README: all listed values are machine-learned estimates of what the stated method would give and should not be cited as calculations or measurements. Some random noise has been added.

Note that the estimated HSE06 total binding energy for the Mg2TeV complex in Si (Fd-3m) (remark: all defects neutral) is 6.8 eV.
For a system consisting of one B atom in place of a host Ge atom at the boundary between Ge(001) and a film of NiGa (CsCl type) (remark: an idealized interface), the estimated r2SCAN dopant segregation energy is -0.3 eV.
Estimated r2SCAN predicts the dopant segregation energy (best interface site relative to the semiconductor interior, negative if the interface is preferred) for a single Bi atom replacing Si at the interface between LaGe and Si(001) (remark: an idealized interface) to be -1.7 eV.
For the Zr interstitial and a single Re atom replacing Al in adjacent positions in the AlN (P63mc) lattice (remark: all defects neutral), estimated HSE06 gives the binding energy as about 2.6 eV.
The pair stabilization energy (energy saved by combining two neutral defects into a neutral complex) that estimated HSE06 assigns to a complex of Fe at a site normally held by Al and substitutional H on the O site at nearest-neighbour separation in Al2O3 (R-3c) is 1.11 eV.
